Calculated results with some random noise added

| crystal | space group | system | method | remark | result |
|---|---|---|---|---|---|
| alpha-Al2O3 | R-3c | vacancy-N pair (VAl–NO) | approximate HSE06 | N_O–v_Al can rearrange into a lower defect; v_Al can rearrange into a lower defect | binding energy of the complex (isolated defects minus complex) for (N_O–V_Al)^× from N_O^× + V_Al^× 3.69 eV |
| monoclinic HfO2 | - | vacancy-S pair (VHf–SO) | approximate HSE06 | the host may rearrange around S_O–v_Hf(+4); S_O–v_Hf(0) can rearrange into a lower defect; S_O–v_Hf can rearrange into a lower defect | transition level (4+/0) above E_v 2.15 eV |
| monoclinic O2Zr | P2_1/c | Nb-F pair (NbZr–FO) | approximate HSE06 | - | binding energy of the complex (isolated defects minus complex) for neutral pair from neutral constituents 0.36 eV |